Estimated by a model fitted to DFT

NbIr3 (100) covered by Ti5Al2C3 (0001) | surrogate r²SCAN+rVV10 | work of separation 6.24 J/m²
Sr2NBr (0001) covered by YB2 (11-20) | surrogate r²SCAN+rVV10 (remark: this method failed a lab check: work of separation) | work of separation 0.6 J/m²
Pna21 MgGeN2(100) on Pnna GeAsSe(001) | surrogate r²SCAN+rVV10 | work of separation 0.46 J/m²
CsAgO (110) covered by Ir (110) | surrogate r²SCAN+rVV10 (remark: this method failed a lab check: work of separation) | work of separation 1.1 J/m²